Formula & Symmetry & Theory & Predicted band gap E$_g$ [eV] \\
\hline
YZr$_2$CN$_2$ & Cmc2$_1$, #36 & ML-HSE06 & 0.00 \\